Within ML-r2SCAN, nickel-iridium-boron-phosphorus amorphous alloy (55 at.% Ni, 14 at.% Ir, 15 at.% B and 16 at.% P) (remark: a learned potential made the glass; the modulus is about 15% above a fully relaxed glass's) is found to have an E-modulus of 130 GPa.

Within ML-r2SCAN+rVV10, a-In24.6Zn8.8Al8.4O58.2 (remark: a learned potential made the glass) is found to have an E-modulus of 109 GPa.